Output of a DFT surrogate for possibly hypothetical materials:

CdI2-type iridium ditelluride
functional: ML-r²SCAN+rVV10
interband imaginary permittivity ε″ at 1.25 eV: 16.2

Sr2IrAu (F-43m)
functional: ML-r²SCAN+rVV10
interband imaginary permittivity ε″ at 1.25 eV: 26.4

Sr3Au2P4 (C2/m)
functional: ML-r2SCAN meta-GGA
interband imaginary permittivity ε″ at 1.25 eV: 9.7

Mg2Zn2Sn (P4/mbm)
functional: ML-r2SCAN meta-GGA
interband imaginary permittivity ε″ at 1.25 eV: 40.5

Ni2CuSi4 (R-3m)
functional: ML-r2SCAN meta-GGA
interband imaginary permittivity ε″ at 1.25 eV: 15.3

Ba3Mg4Cu4 (Immm)
functional: ML-r2SCAN meta-GGA
interband imaginary permittivity ε″ at 1.25 eV: 27.0

SrCu2Zn2 (P21/m)
functional: ML-r2SCAN meta-GGA
interband imaginary permittivity ε″ at 1.25 eV: 28.1

MgAg3Al (P21/m)
functional: ML-r2SCAN meta-GGA
interband imaginary permittivity ε″ at 1.25 eV: 25.6

Y3Ca3Ni2Ag (P-62m)
functional: ML-r2SCAN meta-GGA
interband imaginary permittivity ε″ at 1.25 eV: 24.4

Tc2TaAg (Fm-3m)
functional: ML-r2SCAN meta-GGA
interband imaginary permittivity ε″ at 1.25 eV: 44.4

TiCrGa2 (Fm-3m)
functional: ML-r2SCAN meta-GGA
interband imaginary permittivity ε″ at 1.25 eV: 24.1

AlSn2Bi (P21/m)
functional: ML-r²SCAN+rVV10
interband imaginary permittivity ε″ at 1.25 eV: 45.5

Ge16TeRu16Se7 (P-1)
functional: ML-r2SCAN meta-GGA
interband imaginary permittivity ε″ at 1.25 eV: 11.8

YZnAl11 (C2/m)
functional: ML-r2SCAN meta-GGA
interband imaginary permittivity ε″ at 1.25 eV: 66

Mg3TaNbS3 (F-43m)
functional: ML-r²SCAN+rVV10
interband imaginary permittivity ε″ at 1.25 eV: 9.4

Ag5TeF5 (C2/m)
functional: ML-r2SCAN meta-GGA
interband imaginary permittivity ε″ at 1.25 eV: 3.96

Hf2AuP (R-3m)
functional: ML-r2SCAN meta-GGA
interband imaginary permittivity ε″ at 1.25 eV: 29.7

Ti2CoNiGa4 (Cmmm)
functional: ML-r2SCAN meta-GGA
interband imaginary permittivity ε″ at 1.25 eV: 30.5

NaMg3As3 (Pm-3n)
functional: ML-r2SCAN meta-GGA
interband imaginary permittivity ε″ at 1.25 eV: 3.95

Ru8Ge (P4/mbm)
functional: ML-r2SCAN meta-GGA
interband imaginary permittivity ε″ at 1.25 eV: 71

Mg4Ag2Al (R-3m)
functional: ML-r2SCAN meta-GGA
interband imaginary permittivity ε″ at 1.25 eV: 30.4

Co4GeSiC2 (P-6m2)
functional: ML-r2SCAN meta-GGA
interband imaginary permittivity ε″ at 1.25 eV: 25.5

CdTi2YS4 (P2/m)
functional: ML-r2SCAN meta-GGA
interband imaginary permittivity ε″ at 1.25 eV: 15.0

Y4PtS2 (Cmcm)
functional: ML-r2SCAN meta-GGA
interband imaginary permittivity ε″ at 1.25 eV: 18.6

MnAlPt6 (P-6m2)
functional: ML-r2SCAN meta-GGA
interband imaginary permittivity ε″ at 1.25 eV: 32.6

Mn8RuPtRh10 (P4/mmm)
functional: ML-r2SCAN meta-GGA
interband imaginary permittivity ε″ at 1.25 eV: 42.4

NiPdSi4 (P21/c)
functional: ML-r2SCAN meta-GGA
interband imaginary permittivity ε″ at 1.25 eV: 23.6

U4MnAlGa20PdPt12 (Cmcm)
functional: ML-r2SCAN meta-GGA
interband imaginary permittivity ε″ at 1.25 eV: 30.4

Ti3ZrC3 (Cmcm)
functional: ML-r2SCAN meta-GGA
interband imaginary permittivity ε″ at 1.25 eV: 19.6

Rh3PdGa2 (Pmc21)
functional: ML-r2SCAN meta-GGA
interband imaginary permittivity ε″ at 1.25 eV: 44.6

SrPd2TiZn (I-4m2)
functional: ML-r2SCAN meta-GGA
interband imaginary permittivity ε″ at 1.25 eV: 23.4

Mg4Cu3NiAu8 (P3m1)
functional: ML-r2SCAN meta-GGA
interband imaginary permittivity ε″ at 1.25 eV: 23.7